Estimates, from a fitted model

For each compound: ML-estimated direct energy gap [eV]; ML-estimated energy gap [electron-volts]
VSiTe3: 1.1, 0.39
Ba0.4Sr0.6Ti0.995Pt0.005O3: 3.7, 3.33
Ga1.99Fe0.01O3: 4.8, 4.75
Cs2AgBi0.04Sb0.96Cl6: 3.2, 2.70
Ge0.4B0.6: 1.9, 1.65
Ta2Se9 (P-1): 1.2, 0.81
BaIn2SiS6: 3.6, 3.10
orthorhombic NdAgO2 (P212121): 3.9, 3.21